Machine-learning estimates, not calculations

BaCl2(100) deposited on Bi2MgO6(100) was studied in ML-predicted r2SCAN+rVV10, where its work of separation equals 0.8 J/m². Within ML-predicted r2SCAN+rVV10, Fddd TiSi2(010) on I4/mmm VNi3(112) is found to have a work of separation of 4.18 J/m². Within ML-predicted r2SCAN+rVV10, a Cr(110)/Zr-terminated SrZrO3(010) stack (remark: this method failed a lab check: a work of adhesion's change between two substrates) is found to have a work of separation of 1.74 J/m². LiH(100) deposited on CuScO2(11-20) was studied in ML-predicted r2SCAN+rVV10, where its work of separation equals 0.86 J/m². HfMo2(110) deposited on Zn(0001) was studied in ML-predicted r2SCAN+rVV10, where its work of separation equals 3.32 J/m². Within ML-predicted r2SCAN+rVV10, SrHCl(001) deposited on ZnRh2O4(100) is found to have a work of separation of 1.22 J/m². MoSi2(101) deposited on TiTe2(0001) was studied in ML-predicted r2SCAN+rVV10, where its work of separation equals 0.76 J/m². Within ML-predicted r2SCAN+rVV10, Au(100) deposited on KErS2(10-14) (remark: this method failed a lab check: work of separation) is found to have a work of separation of 0.99 J/m².